Estimates for ideal, clean interfaces

According to ML-predicted r²SCAN+rVV10, tribarium silicate (001) (I4/mcm) with an YNi2(100) (Fd-3m) overlayer (remark: this method failed a lab check: work of separation) has a separation work of 2.02 J/m².
At the ML-predicted r²SCAN+rVV10 level, Pt3Sn(111) on Pd2Si(0001) (Fe2P structure) (remark: this method has passed no lab check, and failed one on pairs that react) shows an ideal work of separation (W_sep) of 2.89 J/m².
At the ML-predicted r²SCAN+rVV10 level, RbNdSe2(10-14) (R-3m) with a CaZn2P2(10-11) (P-3m1) overlayer shows a separation work of 0.51 J/m².
According to ML-predicted r²SCAN+rVV10, KLaO2(0001) (R-3m) with a silicon nitride (0001) (P6_3/m) overlayer has a separation work of 1.27 J/m².
At the ML-predicted r²SCAN+rVV10 level, thulium oxyiodide (001) (P4/nmm) with an Ir3Ge7(100) (Im-3m) overlayer (remark: this method failed a lab check: work of separation) shows a separation work of 0.42 J/m².
At the ML-predicted r²SCAN+rVV10 level, magnesium selenide (100) (Fm-3m) with a ScPtSb(100) (F-43m) overlayer shows a separation work of 0.94 J/m².